These calculated values have been blurred a little, so none is exact.

For In-site Ga paired with In-site Ga in bixbyite In2O3, we find the approximate HSE06 pair binding energy for neutral defects (energy released on pairing) to be about 0.03 eV.
Method: approximate HSE06; property: pair binding energy for neutral defects (energy released on pairing); structure: Ga-site Si paired with Ga-site Ge in beta-Ga2O3; value: -0.4 eV.
What does approximate HSE06 give for the pair binding energy for neutral defects (energy released on pairing) of F on O's site next to Ge on Si's site in α-quartz SiO2 (P3221) (remark: the host may rearrange around F_O(0))? 1.7 eV.
Here the pair binding energy for neutral defects (energy released on pairing) for an O-on-N antisite paired with a N-on-O antisite in sinoite (Si2N2O) is given by approximate HSE06 as about 3.3 eV.
We consider Br on Te's site next to a vacancy of Cd in zinc-blende CdTe (F-43m), for which the approximate HSE06 pair binding energy for neutral defects (energy released on pairing) is about 2.1 eV.
Note on Zr-site Ta paired with O-site C in baddeleyite (ZrO2): pair binding energy for neutral defects (energy released on pairing) with approximate HSE06 is about 1.8 eV.
For a system consisting of C-site P paired with C-site N in 4H-SiC, the approximate HSE06 pair binding energy for neutral defects (energy released on pairing) is about -0.05 eV.
Within approximate HSE06, the pair binding energy for neutral defects (energy released on pairing) for interstitial O paired with Hf-site Zr in orthorhombic HfO2 (Pca2_1, #29) comes to -0.28 eV.
Turning to an O vacancy paired with O-site Cl in cubic Cu2O (Pn-3m, #224), the approximate HSE06 pair binding energy for neutral defects (energy released on pairing) amounts to about 0.3 eV.
Density functional theory with approximate HSE06 puts the pair binding energy for neutral defects (energy released on pairing) for F on O's site next to interstitial H in α-quartz GeO2 (P3121) at about 2.67 eV.
At the approximate HSE06 level, the pair binding energy for neutral defects (energy released on pairing) for an interstitial Cl atom paired with a substitutional Sb impurity in Si is 0.5 eV.
